Neural-network predictions for materials that may not exist.

1. cubic Ba2SiS4 (Pa-3): ML-r2SCAN+rVV10 electron effective mass m* 1.39 m_0
2. monoclinic AuInMoS4 (P2): ML-r2SCAN+rVV10 electron effective mass m* 0.77 m_0
3. monoclinic Ag2ZrTeO6 (P21/m): ML-r2SCAN meta-GGA electron effective mass m* 0.43 m_0
4. monoclinic Cu2Th3Cl8 (C2/m): ML-r2SCAN+rVV10 electron effective mass m* 3.7 m_0
5. monoclinic C6H18N4O6 (P21/c): ML-r2SCAN+rVV10 electron effective mass m* 8.6 m_0
6. monoclinic Na15Al4Ag5S16 (P21/m): ML-r2SCAN meta-GGA electron effective mass m* 0.35 m_0
7. rhombohedral AlH18C8N11 (R3m): ML-r2SCAN+rVV10 electron effective mass m* 3.2 m_0
8. C5H4N2O4Zn (P21/c): ML-r2SCAN+rVV10 electron effective mass m* 6.9 m_0